| Crystal | Symmetry | Method | Remark | Result |
|---|---|---|---|---|
| C49-structured HfSi2 (101)/Mo (110) interface | - | ML-r²SCAN+rVV10 | this method failed a lab check | interfacial cleavage energy 4.1 J m-2 |
| cubic SnSc3B(1 1 0) slab | Pm-3m | ML-PBEsol | - | WF 2.5 eV |
| Hf2TiIn7Ge5 | C2/m | ML-r²SCAN | - | formation energy per atom -0.2 eV atom⁻¹ |
| Pb4TiO10 | P-1 | ML-r²SCAN | - | modulus of rigidity (G) 56 GPa |